Estimates from a network trained on simulations for real and hypothetical materials

When AlMoO4 (I41md) is calculated with ML-r2SCAN+U, the elastic constant (C44) is 139 GPa. We ran ML-DFT (r2SCAN) on NbIr4C4 (#137) and found that its lowest plasma frequency is 3.7 eV. We ran ML-r2SCAN+U on LuNbO4 (#4) and found that its highest phonon frequency is 855 cm-1. When K2ZnB4N4H20 (#2) is calculated with ML-r2SCAN shifted to the HSE06 gap, the refractive index at 589 nm (along c) is 1.6. We ran ML-DFT (r2SCAN) on LiTi3C4 (#221) and found that its plasmonic quality −ε1/ε2 at 633 nm is 0.1. We ran ML-DFT (r2SCAN) on ScNi6Sn (#123) and found that its elastic constant (C66) is 102 GPa. When C12H9Y3O2S (#2) is calculated with ML-r2SCAN+SOC, the valence spin splitting is 0.0 meV. When a Ba2BiSbO6(11-20) (R-3)/CdSiAs2(101) (I-42d) junction is calculated with ML-r2SCAN+rVV10 with HSE06 band edges, the conduction offset (film less substrate) is 0.0 eV. When CsAsF4 (P21/c) is calculated with ML-DFT (r2SCAN), the universal anisotropy index is 1.5. When an Y3TaO7(110) (C222_1)/C(110) (Fd-3m) junction is calculated with ML-r2SCAN+rVV10 with HSE06 band edges, the conduction offset (film less substrate) is -1.9 eV. When Ba6IrSb2 (#14) is calculated with ML-r2SCAN+rVV10, the formation energy with spin-orbit coupling is -0.8 eV/atom. We ran ML-r2SCAN+U on Sr2CoVO6 (Fm-3m) and found that its ionic permittivity is 49.